{"compound": "La12Ag4BiPd5", "space_group": "I-42m", "method": "ML-DFT-r2SCAN", "DOS at the Fermi level (SOC included) [per eV per atom]": 0.90}